Estimates from a network trained on simulations for real and hypothetical materials (not first-principles results).

Br4 Na7 P6 in P2_1/c, #14
functional: ML-r2SCAN shifted to the HSE06 gap
birefringence at 589 nm: 0.174

Bi2 Ca1 K2 S6 in Cmm2, #35
functional: ML-r2SCAN+rVV10 shifted to the HSE06 gap
birefringence at 589 nm: 0.70

Al1 Cu5 S4 in P321, #150
functional: ML-r2SCAN shifted to the HSE06 gap
birefringence at 589 nm: 0.082

Cl1 P1 Zn2 in I-42d, #122
functional: ML-r2SCAN shifted to the HSE06 gap
birefringence at 589 nm: 0.048